At the ML-RPBE level, the (001) monoclinic BaCa₈Rh₂ surface (space group C2/m, monoclinic) shows a H adsorption energy (RPBE) of -0.55 eV.

According to ML-DFT-r2SCAN, monoclinic Na₂O₅Pb₂ (space group P2₁, monoclinic) has a static dielectric constant of 14.0.

According to ML-DFT-r2SCAN, the (100) surface of Fe2PbO4F2 (space group Pnma) (from the bulk band edges) has an ionization energy of 7.67 eV.

At the ML-DFT-r2SCAN level, a neutral missing W atom in cubic Mo₁₃W₂ (space group F-43m, cubic) (W-rich) shows a defect formation energy of 2.97 eV.